Estimates for ideal, clean interfaces

Formula  Method  Remark  Work of separation [J/m2]
MoO2(001) [P4_2/mnm] on a Hf(10-10) [P6_3/mmc] substrate  estimated r2SCAN+rVV10  -  4.3
Y2BiO2(001) [I4/mmm] on a Rb2HgO2(101) [I4/mmm] substrate  estimated r2SCAN+rVV10  this method failed a lab check: work of separation  1.3
NiSi2(110) [Fm-3m] on a MgSe2(100) [Pa-3] substrate  estimated r2SCAN+rVV10  this method failed a lab check: work of separation  0.7
Be(0001) [P6_3/mmc] on a BP(100) [F-43m] substrate  estimated r2SCAN+rVV10  this method failed a lab check: work of separation  2.8
LiZn(111) [Fd-3m] on a CaF2(111) [Fm-3m] substrate  estimated r2SCAN+rVV10  this method failed a lab check: work of separation  0.6
LaSeF(0001) [P6_3/mmc] on a CuRhO2(10-14) [R-3m] substrate  estimated r2SCAN+rVV10  -  1.2
Cu(111) [Fm-3m] on a TaO2(101) [P4_2/mnm] substrate  estimated r2SCAN+rVV10  -  1.9
VIr3(100) [Pm-3m] on a Cu3Au(111) [Pm-3m] substrate  estimated r2SCAN+rVV10  -  4.3